| Formula | Symmetry | Functional | Result |
|---|---|---|---|
| YHfSi | P4/nmm | ML-r²SCAN | interband ε2 at 1.25 eV 19 |
| Zr₂NiCa₃ | P4mm | ML-r²SCAN | density of states at the Fermi energy including spin-orbit interaction 0.7 per eV per atom |
| Y8Ag2Si | C2/m | ML-r²SCAN | Fermi-surface rms average of vF 2.1 ×10⁵ m/s |
| C₆H₉N₂O₅V | Cc | ML-r2SCAN+rVV10 shifted to the HSE06 gap | n(589 nm) 1.8 |
| NbZnB | Cmcm | ML-r²SCAN | interband ε2 at 1.25 eV 25 |
| Sc3Ti3Nb2Pd12Pt12 | Cm | ML-r²SCAN | average interband ε₂ between 800 and 2500 nm 40 |
| Zr₆Ti₆In₄Mo₃Pd₅ | P4/mmm | ML-r²SCAN | energy of the lowest plasmon mode 14 eV |
| La3MgMn2 | P4/mmm | ML-r²SCAN | Re(ε) at 633 nm -7 |